The numbers that follow are not calculations or measurements: all are machine-learned estimates of what the specified method would give. Some random noise has been added.

The best-site segregation energy for Nb3In (relaxed from COD 1538629) on Si(111) with P at a site normally held by Si at the interface (remark: an idealized interface), according to ML-r2SCAN, is about -0.74 eV.
With exchange and correlation described by ML-r2SCAN+rVV10, the relaxed separation work (lower of the values for leaving the impurity on the film or on the substrate) for Ni(111) deposited over N at an areal density of 1.9 nm^-2 on TaN-ended TaN(11-21) (ε-TaN structure) (remark: this method has passed no lab check, and failed one on pairs that react) is 3.35 J/m².
Entry for In(101)/fluorite-type BaF2(111) with F at a coverage of 0.86 ML between film and substrate (remark: this method failed a lab check: a work of adhesion's change between two substrates): ML-r2SCAN+rVV10 relaxed separation work = 1.0 J/m².
Density functional theory with ML-r2SCAN puts the work of separation for the Os(0001)/Ga2O3(100) (β-gallia structure) boundary decorated with 1.3e15 atoms/cm² of Si (remark: not checked against measurements) at 0.22 J/m².
The complex binding energy (sum of the two neutral formation energies minus that of the neutral pair) for a defect pair in Ge (Fd-3m) with vanadium on the Ge sublattice next to Ba on a host lattice site, according to ML-HSE06, is 2.4 eV.
